ML-r2SCAN gives the (001) surface of RaLaGe (P4/nmm) a surface energy γ of 0.22 J m-2. ML-r2SCAN gives a-Sb41Te39Al15Si5 (remark: a learned potential made the glass) a zero-frequency dielectric constant of 27.2. ML-r2SCAN gives monoclinic F6ORuSr2 (#9) a bulk modulus K of 71 GPa. ML-r2SCAN+rVV10 predicts that Li3GdS3 (P21/m) has an average electron effective mass of 0.93 m_0. ML-r2SCAN predicts that monoclinic ordered NaHf0.5Zr0.5CrS4 (#10) has a hole mass of 1.31 m_0. ML-r2SCAN+rVV10 with HSE06 band edges gives the fcc Al(100)/rocksaline MgMoN2(10-10) interface (remark: this method failed a lab check) a Schottky barrier Φn of 1.36 eV. ML-r2SCAN+rVV10 with HSE06 band edges gives the orthorhombic YGe(010)/cubic Li2S(111) interface (remark: this method failed a lab check) a Schottky barrier Φn of 0.77 eV. ML-r2SCAN with HSE06 band edges predicts that TaNi2Ga deposited on ZnO(0001) (remark: this method failed a lab check) has a Schottky barrier Φn of -0.74 eV. ML-HSE06 with spin–orbit coupling predicts that the In0.6875Ga0.3125As0.6875P0.3125/In0.125Al0.625Ga0.25As0.3125Sb0.6875 heterojunction, strained to GaAs (001) (remark: this method failed a lab check) has a CBM of In0.125Al0.625Ga0.25As0.3125Sb0.6875 relative to In0.6875Ga0.3125As0.6875P0.3125 of 0.51 eV. ML-HSE06 with spin–orbit coupling predicts that the Zn0.625Mg0.375S0.375Se0.625/Ge heterojunction, strained to GaAs (001) (remark: this method failed a lab check) has a CBM of Ge relative to Zn0.625Mg0.375S0.375Se0.625 of -0.16 eV. ML-r2SCAN with HSE06 band edges gives the Sb_i defect in orthorhombic B3O6Sb (#19) (under the most favorable growth conditions for the defect) (remark: further charges may be stable) a formation energy for EF in the middle of the band gap of 2.97 eV. an ML model of the study of a defect (r2SCAN+rVV10, against HSE06's band edges) predicts that the Sb_Te defect in rhombohedral Al14GeTe24Th (#166) (remark: further charges may be stable) has a defect formation energy E_f (EF at midgap, most favorable chemical potentials) of 0.84 eV.